Estimated by a model fitted to DFT

Q: What does estimated r2SCAN+rVV10 give for a Pd₂Si(10-10)/NbSb₂(001) junction?
A: The work of separation is 2.96 J/m2.

Q: What does estimated r2SCAN+rVV10 give for an Al(111)/Nb₃Au(100) junction?
A: The work of separation is 3.42 J/m2.

Task: estimate the estimated r2SCAN+rVV10 result for Fm-3m Co2MnGe(111) on Pm-3m YbIn(111).
Answer: work of separation 3.17 J/m2

Task: estimate the estimated r2SCAN+rVV10 result for a NiSi(001)/CaMg₂Sb₂(10-11) junction (remark: this method failed a lab check: work of separation).
Answer: work of separation 1.16 J/m2

Task: estimate the estimated r2SCAN+rVV10 result for P4/mmm NbIr(100) on Cmcm Sr2Ta2O7(010) (remark: this method failed a lab check: work of separation).
Answer: work of separation 2.28 J/m2

Task: estimate the estimated r2SCAN+rVV10 result for a Pt(111)/PrAlO₃(0001) junction (remark: this method failed a lab check: work of separation).
Answer: work of separation 1.17 J/m2

Q: What does estimated r2SCAN+rVV10 give for Fdd2 Au2O3(010) on Pmc21 ScAlN2(100) [wurtzite (11-20)]?
A: The work of separation is 3.01 J/m2.

Q: What does estimated r2SCAN+rVV10 give for a Li(110)/ScNbO₄(110) junction (remark: this method failed a lab check: work of separation)?
A: The work of separation is 1.62 J/m2.

Q: What does estimated r2SCAN+rVV10 give for a Pd₂Ge(10-10)/P(010) junction (remark: this method failed a lab check: work of separation)?
A: The work of separation is 1.33 J/m2.

Task: estimate the estimated r2SCAN+rVV10 result for a Mo(110)/RuO₂(100) junction.
Answer: work of separation 4.78 J/m2

Task: estimate the estimated r2SCAN+rVV10 result for a Pd₂Si(0001)/BAs(111)B junction (remark: this method failed a lab check: work of separation).
Answer: work of separation 2.4 J/m2

Q: What does estimated r2SCAN+rVV10 give for a ScSi(001)/Ca₃BN₃(110) junction (remark: this method failed a lab check: work of separation)?
A: The work of separation is 1.4 J/m2.

Task: estimate the estimated r2SCAN+rVV10 result for a ZrRh₃(100)/Fe(110) junction.
Answer: work of separation 4.66 J/m2

Q: What does estimated r2SCAN+rVV10 give for a ThCl₄(001)/BiOBr(001) junction?
A: The work of separation is 0.27 J/m2.

Task: estimate the estimated r2SCAN+rVV10 result for P63/mcm Zr5Al3C(10-10) on Pnma LaInO3(100) (remark: this method failed a lab check: work of separation).
Answer: work of separation 3.17 J/m2

Task: estimate the estimated r2SCAN+rVV10 result for a Si₂N₂O(100)/NiF₂(101) junction.
Answer: work of separation 2.67 J/m2

Q: What does estimated r2SCAN+rVV10 give for the B-ended TiB₂(0001)–Zr(0001) interface (remark: this method has passed no lab check, and failed one on pairs that react)?
A: The work of separation is 7.43 J/m2.

Q: What does estimated r2SCAN+rVV10 give for I41md NbP(001) on Pm-3m LuPd(110)?
A: The work of separation is 3.45 J/m2.

Q: What does estimated r2SCAN+rVV10 give for a δ-NbN(100)/BaMg₂P₂(0001) junction (remark: this method failed a lab check: work of separation)?
A: The work of separation is 1.09 J/m2.

Q: What does estimated r2SCAN+rVV10 give for a WN(0001)/ferroelectric orthorhombic HfO₂(210) junction (remark: this method failed a lab check: work of separation)?
A: The work of separation is 2.12 J/m2.

Task: estimate the estimated r2SCAN+rVV10 result for a Zr₅Si₃(0001)/SrF₂(111) junction (remark: this method failed a lab check: work of separation).
Answer: work of separation 0.91 J/m2

Q: What does estimated r2SCAN+rVV10 give for a MgO(100)/Li₂S(110) junction?
A: The work of separation is 0.52 J/m2.

Task: estimate the estimated r2SCAN+rVV10 result for Pm-3m YZn(100) on I-42d SiO2(110) (remark: this method failed a lab check: work of separation).
Answer: work of separation 3.13 J/m2

Q: What does estimated r2SCAN+rVV10 give for Fm-3m Cu(111) on I41md TaP(101)?
A: The work of separation is 3.07 J/m2.